## tin(II) telluride (Pnma), Sn-site Bi (Bi_{Sn})
ML-r2SCAN+rVV10 with HSE06 band edges results
remark: further charges may be stable
transition level above valence band (0/-1): 0.5 eV

## chalcopyrite GaAlP2, Al-site Si (Si_{Al})
ML-r2SCAN with HSE06 band edges results
remark: further charges may be stable
transition level above valence band (0/-1): 2.4 eV

## CaMgSe4 (Pa-3), Se-site O (O_{Se})
ML-HSE06 results
remark: further charges may be stable
transition level above valence band (0/-1): 1.1 eV

## WMoS4 (Cmm2), H interstitial defect (H_{i})
ML-DD-RSH-CAM results
remark: further charges may be stable
transition level above valence band (0/-1): 1.2 eV

## beta-silver gallium oxide, missing Ag atom (v_{Ag})
ML-r2SCAN with HSE06 band edges results
remark: further charges may be stable
transition level above valence band (0/-1): 1.0 eV

## calcium tin oxide (R-3), O-site F (F_{O})
ML-r2SCAN with HSE06 band edges results
remark: further charges may be stable
transition level above valence band (0/-1): 4.3 eV

## BaRa3In2Ga6Se16 (C2), In on the Ba site (In_{Ba})
ML-r2SCAN+rVV10 with HSE06 band edges results
remark: further charges may be stable
transition level above valence band (0/-1): 1.2 eV

## BaAc4P4S (I4/m), missing Ac atom (v_{Ac})
ML-r2SCAN with HSE06 band edges results
remark: further charges may be stable
transition level above valence band (0/-1): 0.3 eV

## CeHf3O8 (P-1), Y on Ce's site
ML-HSE06 results
remark: further charges may be stable
transition level above valence band (0/-1): 0.7 eV

## yttrium molybdate (Pba2), Mo-site Co (Co_{Mo})
ML-r2SCAN with HSE06 band edges results
remark: further charges may be stable
transition level above valence band (0/-1): 2.0 eV

## ZnBe3Se4 (P-43m), Zn-site Li (Li_{Zn})
ML-r2SCAN with HSE06 band edges results
remark: further charges may be stable
transition level above valence band (0/-1): 0.3 eV

## ZrS3 (Cmcm), Br on S's site
ML-r2SCAN+rVV10 with HSE06 band edges results
remark: further charges may be stable
transition level above valence band (0/-1): 1.7 eV

## ScNiSb (F-43m), Sb-site O (O_{Sb})
ML-HSE06 results
remark: further charges may be stable
transition level above valence band (0/-1): 0.2 eV

## CdGaSbSe (R3m), Ga-site Mg (Mg_{Ga})
ML-r2SCAN+rVV10 with HSE06 band edges results
remark: further charges may be stable
transition level above valence band (0/-1): 0.0 eV

## magnesium molybdate (C2/m), H interstitial defect (H_{i})
ML-r2SCAN with HSE06 band edges results
remark: further charges may be stable
transition level above valence band (0/-1): 4.8 eV

## Ba5Pt2O9 (P321), Y on Ba's site
ML-r2SCAN with HSE06 band edges results
remark: further charges may be stable
transition level above valence band (0/-1): 2.4 eV

## C12H12Br2CdN2O2 (P-1), O-site F (F_{O})
ML-HSE06 results
remark: further charges may be stable
transition level above valence band (0/-1): 2.2 eV

## In3AsP2 (Cc), C on P's site
ML-r2SCAN+rVV10 with HSE06 band edges results
remark: further charges may be stable
transition level above valence band (0/-1): 0.0 eV

## K3BSe3 (P63/m), native B interstitial (B_{i})
ML-r2SCAN with HSE06 band edges results
remark: further charges may be stable
transition level above valence band (0/-1): 2.3 eV

## Li4Ta3NbO12 (R3), W on Ta's site
ML-r2SCAN with HSE06 band edges results
remark: further charges may be stable
transition level above valence band (0/-1): 4.4 eV

## ReFe15P64 (C2), missing P atom (v_{P})
ML-DD-RSH-CAM results
remark: further charges may be stable
transition level above valence band (0/-1): 0.8 eV

## ZnBeSi2N4 (I-4), Be-site Li (Li_{Be})
ML-HSE06 results
remark: further charges may be stable
transition level above valence band (0/-1): 0.6 eV

## zinc rhodium oxide spinel, Rh on the Zn site (Rh_{Zn})
ML-r2SCAN with HSE06 band edges results
remark: further charges may be stable
transition level above valence band (0/-1): 2.6 eV

## Mg6TiO8 (Fm-3m), Ti-site Al (Al_{Ti})
ML-HSE06 results
remark: further charges may be stable
transition level above valence band (0/-1): 0.8 eV

## MgZn2S3 (Imm2), Mg-site Fe (Fe_{Mg})
ML-r2SCAN with HSE06 band edges results
remark: further charges may be stable
transition level above valence band (0/-1): 3.4 eV

## LLF (Pbcn), Lu-site Mg (Mg_{Lu})
ML-HSE06 results
remark: further charges may be stable
transition level above valence band (0/-1): 1.5 eV

## SrO3 (Aea2), N on O's site
ML-HSE06 results
remark: further charges may be stable
transition level above valence band (0/-1): 3.1 eV

## Ag2In2Se3Po (C2), Po-site N (N_{Po})
ML-HSE06 results
remark: further charges may be stable
transition level above valence band (0/-1): 0.0 eV

## BaY2Si3O10 (Pbam), Ba on Y's site
ML-r2SCAN with HSE06 band edges results
remark: further charges may be stable
transition level above valence band (0/-1): 1.5 eV

## Ba2CdTe3 (Cc), Cd on the Te site (Cd_{Te})
ML-DD-RSH-CAM results
remark: further charges may be stable
transition level above valence band (0/-1): 2.3 eV

## Ca2SiSe4 (Pnma), F on Se's site
ML-r2SCAN+rVV10 with HSE06 band edges results
remark: further charges may be stable
transition level above valence band (0/-1): 2.3 eV

## AlN (P42/mnm), N on Al's site
ML-HSE06 results
remark: further charges may be stable
transition level above valence band (0/-1): 2.6 eV